Machine-learning estimates, not calculations

cubic ZnS(110) on an α-SrTa2O6(100) substrate | estimated r2SCAN+rVV10 | W_sep 1 J/m2
R-3 MgPdF6(11-20) on R-3m KLaTe2(0001) | estimated r2SCAN+rVV10 | W_sep 0.9 J/m2
orthorhombic YGe3(010) on a cubic ZnSe(110) substrate | estimated r2SCAN+rVV10 (remark: this method failed a lab check: work of separation) | W_sep 1.3 J/m2
tetragonal NbP(101) on an orthorhombic ZnCl2(110) substrate | estimated r2SCAN+rVV10 (remark: this method failed a lab check: work of separation) | W_sep 1.2 J/m2